Machine-learning estimates, not calculations

compound  case  method  pair binding energy for a Fermi level at the valence band's top [eV]
cubic GaAs  Te substituting for As as a nearest neighbour of Hf occupying one Ga site  ML-estimated HSE06  -0.36